Task: estimate the ML-r²SCAN+rVV10 result for Li3VCdHg3S8 (P-4).
Answer: hole eff. mass 1.26 m_0